Machine-learning estimates, not calculations

formula; functional; remark; result
Pm-3m HoMg(100) on I4/mmm TiAl3(101); ML-estimated r2SCAN+rVV10; -; work of separation per unit area 2.84 J/m^2
Tl(0001) on AlN(10−10) (wurtzite structure); ML-estimated r2SCAN+rVV10; this method failed its lab check; interface separation energy 0.95 J/m^2
hexagonal ZnS (0001)B with a cubic NiSi2 (111) overlayer; ML-estimated r2SCAN+rVV10; this method failed a lab check: work of separation; work of separation per unit area 1.06 J/m^2
trigonal CaSb2O6 (10-12) with a cubic HfO2 (110) overlayer; ML-estimated r2SCAN+rVV10; -; work of separation per unit area 1.82 J/m^2
orthorhombic CaTiO3 (010) with a tetragonal FePt (001) overlayer; ML-estimated r2SCAN+rVV10; this method failed a lab check: work of separation; work of separation per unit area 2.91 J/m^2
Fm-3m Au(100) on Fddd Ag2SO4(001); ML-estimated r2SCAN+rVV10; this method failed a lab check: work of separation; work of separation per unit area 1.1 J/m^2
monoclinic Cu2GeSe3 (010) with an orthorhombic GdScO3 (100) overlayer; ML-estimated r2SCAN+rVV10; -; work of separation per unit area 1.11 J/m^2
orthorhombic Ni3B (010) with an orthorhombic VB (111) overlayer; ML-estimated r2SCAN+rVV10; -; work of separation per unit area 5.44 J/m^2
Pm-3n V3Sn(100) on Pca21 HfO2(110); ML-estimated r2SCAN+rVV10; this method failed a lab check: work of separation; work of separation per unit area 2.63 J/m^2
hexagonal Nb2AlC (10-10) with a cubic Na (110) overlayer; ML-estimated r2SCAN+rVV10; -; work of separation per unit area 0.87 J/m^2
cubic Pt (100) with a cubic MgAu (100) overlayer; ML-estimated r2SCAN+rVV10; -; work of separation per unit area 4.45 J/m^2
cubic TmIn3 (110) with a cubic TaC (100) overlayer; ML-estimated r2SCAN+rVV10; -; work of separation per unit area 1.73 J/m^2
hexagonal Ta2GaC (0001) with an orthorhombic Ir2Si (001) overlayer; ML-estimated r2SCAN+rVV10; -; work of separation per unit area 5.53 J/m^2
Os (0001)–Li2CO3 (001) interface; ML-estimated r2SCAN+rVV10; this method failed a lab check: a work of adhesion's change between two substrates; interface separation energy 0.46 J/m^2
orthorhombic Ga (100) with a hexagonal ZrTe (11-20) overlayer; ML-estimated r2SCAN+rVV10; -; work of separation per unit area 1.34 J/m^2
hexagonal Os (0001) with a trigonal Ag2F (10-10) overlayer; ML-estimated r2SCAN+rVV10; -; work of separation per unit area 2.26 J/m^2